Properties predicted by machine learning

Task: estimate the ML-r²SCAN+rVV10 with HSE06 band edges result for a film of cubic beryllium sulfide (100) on cubic barium stannate (110).
Answer: valence offset (film less substrate) 1.80 eV

Q: What does ML-r²SCAN+rVV10 with HSE06 band edges give for a film of cubic zirconium oxysulfide (100) on tetragonal tellurium dioxide (100)?
A: The valence offset (film less substrate) is 0.80 eV.